The numbers that follow are not calculations or measurements: all are machine-learned estimates of what the specified method would give. Some random noise has been added.

With ML-r2SCAN, the best-site segregation energy for substitutional N on the Si site placed at the YZn-on-Si(110) interface (remark: an idealized interface) is -3.9 eV.
Method: ML-r2SCAN+rVV10; property: work of separation; structure: the TiN(001)/Zr-ended ZrB2(0001) (aluminium diboride structure) boundary decorated with B at an areal density of 2.9 nm^-2 (remark: this method has passed no lab check, and failed one on pairs that react); value: about 3.2 J/m2.
With ML-r2SCAN, the relaxed work of separation (cost per unit area of detaching the film, with the impurity on the more favourable face) for Sb(0001) in contact with bixbyite-type Sc2O3(110) across an interface containing 12.5 atoms/nm² of H (remark: not checked against measurements) is about 0.3 J/m².
The table lists the ML-r2SCAN impurity-modified work of separation for the Rh(111)/β-NaFeO2-type LiGaO2(010) boundary decorated with an amount of N equivalent to 0.38 ML (remark: not checked against measurements) as 0.71 J/m2.
